Q: What does ML-r²SCAN+rVV10 give for K3CeLa3Se8 (R-3m)?
A: The predicted VBM–CBM gap is 1.23 eV.